Neural-network predictions for possibly hypothetical materials (not first-principles results):

La4Bi3Te (space group I4/mmm, #139) was studied in ML-HSE06, where its predicted electronic band gap equals 0.00 eV.
Within ML-HSE06, Sb4O4BrF3 (space group Pc, #7) is found to have a predicted electronic band gap of 4.08 eV.
MnZr4O8 (space group F-43m, #216) was studied in ML-HSE06, where its predicted electronic band gap equals 0.27 eV.
Within ML-DD-r²SCANH with spin-orbit coupling, C2H3N (space group P21/c, #14) is found to have a predicted electronic band gap of 9.00 eV.
Within ML-evGW0, Ga3S2 (space group Pm, #6) is found to have a predicted electronic band gap of 1.18 eV.
Within ML-DD-r²SCANH with spin-orbit coupling, Y2As9Os2Rh2S17 (space group P-1) is found to have a predicted electronic band gap of 1.01 eV.
Within ML-G0W0 with spin-orbit coupling, Ca7BeNb8F48 (space group P1) is found to have a predicted electronic band gap of 3.33 eV.
RaPdTeO6 (space group P312, #149) was studied in ML-HSE06 with spin-orbit coupling, where its predicted electronic band gap equals 3.36 eV.
Within ML-HSE06, Ge3CCl8 (space group P-1, #2) is found to have a predicted electronic band gap of 4.63 eV.
Within ML-HSE06, Ba6BiP3 (space group P1, #1) is found to have a predicted electronic band gap of 1.19 eV.
Bi2Sb(PO4)3 (space group C2/c, #15) was studied in ML-HSE06, where its predicted electronic band gap equals 5.23 eV.
Within ML-evGW0, RaCd2P2 (space group R3m, #160) is found to have a predicted electronic band gap of 1.14 eV.
NaMg2InTe4 (space group Pmn21, #31) was studied in ML-HSE06 with spin-orbit coupling, where its predicted electronic band gap equals 2.40 eV.
Within ML-HSE06, C18H26Cl2O10P2 (space group P-1, #2) is found to have a predicted electronic band gap of 4.41 eV.
MgPO3 (space group C2/m, #12) was studied in ML-HSE06, where its predicted electronic band gap equals 6.94 eV.
Within ML-HSE06, RbMg2GaSe4 (space group Cmmm) is found to have a predicted electronic band gap of 2.33 eV.